YLaO3(11-20) slab (#185) / ML-BEEF-vdW, on RPBE's structures / adsorption energy of H by BEEF-vdW 0.7 eV
TiNi(211) slab (#221) / ML-BEEF-vdW, on RPBE's structures / adsorption energy of HCOO by BEEF-vdW -3.2 eV
RuAl(110)/YSi(010) interface / ML-r²SCAN+rVV10 (remark: this method failed a lab check) / work of separation 2.8 J/m²
melt-quenched amorphous Zr0.34Al0.27La0.23Mg0.16O0.95N0.427 / ML-r²SCAN+rVV10 (remark: a learned potential made the glass) / density 4.9 g/cm³